Estimates, from a fitted model

NiRh3 / ML-estimated linear thermal expansion coefficient / 12 ppm/°C
TbHg3 / ML-estimated linear thermal expansion coefficient / 24 ppm/°C